Surrogate-model predictions

zinc-blende GaP, nearest-neighbor pair of interstitial nitrogen and interstitial chromium
functional: estimated HSE06
association energy for Cr_i(+1) + N_i(-1) → Cr_i–N_i(0): 1.45 eV

zinc-blende SiGe, 1NN complex of the In-on-Si substitution with the W-on-Si substitution, an ordered alloy
functional: ML-HSE06
binding energy (attraction positive) for In_Si(-1) + W_Si(+2) → In_Si–W_Si(+1): 0.58 eV

bromellite (BeO), Si replacing a Be atom beside substitutional Fe on the Be sublattice
functional: ML-estimated HSE06
equilibrium binding energy at the conduction band's bottom: -0.71 eV

4H-SiC [P63mc], Sb on the Si sublattice immediately neighbouring Ag occupying one C site
functional: ML-predicted HSE06
binding energy for all-neutral constituents: 2.7 eV

cubic GaAs, Ag_Ga-I_As complex
functional: estimated HSE06
binding energy of the +1 complex: 1.05 eV

monoclinic ZrO2, nearest-neighbor pair of a H_i interstitial and a Ba_Zr substitution
functional: ML-predicted HSE06
binding energy (positive if they attract) (Ba_Zr(-2) + H_i(+1) → Ba_Zr–H_i(-1)): 0.71 eV

monoclinic Ga2O3, substitutional Li on the Ga sublattice next to an O_i interstitial
functional: surrogate HSE06
pair binding energy at total charge -2: 0.6 eV

InGaZnO4 [P2/m], nearest-neighbor pair of Sc substituting for In and Mn replacing an In atom, an ordered alloy
functional: ML-estimated HSE06
binding energy (attraction positive) for Mn_In(+2) + Sc_In(0) → Mn_In–Sc_In(+2): 0.1 eV

anatase TiO2, Hf_Ti substitutional defect as a nearest neighbour of a single Ge atom replacing Ti
functional: ML-estimated HSE06
Fermi-level-dependent binding energy at mid-gap: -0.01 eV

bulk hexagonal BN, Zr_B substitution beside Sc substituting for B
functional: surrogate HSE06
binding energy for all-neutral constituents: 0.84 eV

wurtzite ZnO, Mg substituting for Zn paired with interstitial Co at nearest-neighbour distance
functional: ML-predicted HSE06
binding energy (positive if they attract) (Mg_Zn(0) + Co_i(+1) → Mg_Zn–Co_i(+1)): -0.02 eV

monoclinic HfO2, substitutional Ag on the Hf sublattice next to Si in place of one Hf atom
functional: ML-predicted HSE06
energy lowering upon pairing, Ag_Hf(-2) + Si_Hf(0) → Ag_Hf–Si_Hf(-2): 1.08 eV

2H-AlN, aluminum atom occupying a nitrogen site next to germanium at an aluminum site
functional: ML-HSE06
binding energy (positive if they attract) (Al_N(-2) + Ge_Al(+1) → Al_N–Ge_Al(-1)): 2.85 eV

rock-salt MgO, B_Mg-Co_i complex
functional: estimated HSE06
complex binding energy, B_Mg(+1) + Co_i(+2) → B_Mg–Co_i(+3): 0.36 eV

α-quartz SiO2, Hf_Si-N_i pair
functional: ML-HSE06
charge-conserving binding energy for Hf_Si(0) + N_i(0) → Hf_Si–N_i(0): 0.42 eV

silicon, S_Si-F_i complex
functional: estimated HSE06
binding energy of the pair in charge state +1: 1.86 eV

bixbyite In2O3, Fe on In's site next to Na on In's site
functional: estimated HSE06
binding energy of the pair in charge state +2: 0.29 eV

θ-Al2O3, Si_Al substitutional defect and one Sr atom in place of a host Al atom side by side
functional: ML-HSE06
binding energy at E_F = the valence band's top: -0.19 eV

β-Si3N4, substitutional C on the Si site adjacent to Mg substituting for Si
functional: ML-HSE06
binding energy at E_F = the conduction band's bottom: -1.77 eV

wurtzite GaN [P63mc], Ba_Ga-Ca_Ga pair
functional: ML-predicted HSE06
binding energy (positive if they attract) (Ba_Ga(+1) + Ca_Ga(-1) → Ba_Ga–Ca_Ga(0)): 0.77 eV

CuAu-I ordered InGaAs2 [P-4m2], K_Ga substitution next to substitutional Nb on the In sublattice, an ordered alloy
functional: ML-predicted HSE06
binding energy of the pair in charge state +1: 0.84 eV

rutile GeO2 [P42/mnm], one In atom in place of a host Ge atom paired with the Sr_Ge substitutional defect at nearest-neighbour distance
functional: estimated HSE06
complex binding energy, In_Ge(0) + Sr_Ge(+1) → In_Ge–Sr_Ge(+1): 0.88 eV

2H-MoS2, tungsten substituting for molybdenum next to an extra, interstitial lithium atom
functional: ML-predicted HSE06
binding energy (positive if they attract) (W_Mo(0) + Li_i(+1) → W_Mo–Li_i(+1)): -0.13 eV

orthorhombic Si2N2O, nearest-neighbor pair of a tungsten atom occupying a silicon site and lanthanum at a silicon site
functional: ML-predicted HSE06
binding energy of the neutral pair: 2.44 eV